Machine-learning estimates, not calculations

compound & theory & remark & interfacial work of separation [J m-2] \\
\hline
tetragonal ZrAl3(001)/orthorhombic PtGe(001) & ML-predicted r2SCAN+rVV10 & - & 2.5 \\
cubic Ir(100)/orthorhombic CoGe2(111) & ML-predicted r2SCAN+rVV10 & - & 4.5 \\
rock-salt LiI(100)/cubic ZnFe2O4(100) & ML-predicted r2SCAN+rVV10 & - & 1.1 \\
tetragonal Sr2Nb5O9(001)/cubic BaSnO3(100) & ML-predicted r2SCAN+rVV10 & this method failed a lab check: work of separation & 3.4 \\
Os(0001) on LiGaO2(010) (β-NaFeO2 structure) & ML-predicted r2SCAN+rVV10 & this method failed a lab check: a work of adhesion's change between two substrates & 1.6 \\
tetragonal Ta4N5(001)/rock-salt CdO(100) & ML-predicted r2SCAN+rVV10 & this method failed a lab check: work of separation & 2.6 \\
bcc K(100)/hexagonal Ta2GaC(0001) & ML-predicted r2SCAN+rVV10 & - & 1 \\
tetragonal FePt(001)/rhombohedral Bi(0001) & ML-predicted r2SCAN+rVV10 & - & 2 \\
δ-Ni2Si(001)/hexagonal Be(0001) & ML-predicted r2SCAN+rVV10 & - & 3.3 \\
orthorhombic LaRh(001)/orthorhombic Ag3Sn(100) & ML-predicted r2SCAN+rVV10 & - & 1.9 \\
Sr(001) on La2SiO5(−101) (X1 oxyorthosilicate structure) & ML-predicted r2SCAN+rVV10 & this method failed a lab check: a work of adhesion's change between two substrates & 0.7 \\
defect chalcopyrite ZnIn2Te4(100)/orthorhombic PbZrO3(001) & ML-predicted r2SCAN+rVV10 & - & 0.4 \\
hexagonal NbB2(10-11)/monoclinic Te2O5(10-1) & ML-predicted r2SCAN+rVV10 & this method failed a lab check: work of separation & 3 \\
bcc Mo(110)/tetragonal Cu2HgSiTe4(001) & ML-predicted r2SCAN+rVV10 & this method failed a lab check: work of separation & 2.5 \\
cubic LaSe(100)/orthorhombic LaOS(110) & ML-predicted r2SCAN+rVV10 & this method failed a lab check: work of separation & 1.6 \\
tetragonal Tb2O2Te(103)/tetragonal Bi2O2Se(103) & ML-predicted r2SCAN+rVV10 & - & 1.4 \\
hexagonal Zr5Al3C(0001)/orthorhombic Ru2Si(100) & ML-predicted r2SCAN+rVV10 & - & 4.8 \\
M-LiTa3O8(110)/tetragonal InGaAs2(100) [zincblende (110)] & ML-predicted r2SCAN+rVV10 & - & 0.4 \\
bcc W(100)/L21 Co2FeAl(100) & ML-predicted r2SCAN+rVV10 & - & 5 \\
Fm-3m TbAs(100) on Pa-3 PtP2(100) & ML-predicted r2SCAN+rVV10 & this method failed a lab check: work of separation & 1.7 \\
C15 HfMo2(100)/C15 YRh2(100) & ML-predicted r2SCAN+rVV10 & - & 5.7 \\
orthorhombic NiSi(001)/hexagonal Nb3Se4(10-10) & ML-predicted r2SCAN+rVV10 & - & 1.9 \\
bcc Li(111)/B2 TiTc(100) & ML-predicted r2SCAN+rVV10 & - & 2.3 \\
fluorite-type NiSi2(111)/monoclinic TiS3(001) & ML-predicted r2SCAN+rVV10 & this method failed a lab check: work of separation & 0.7 \\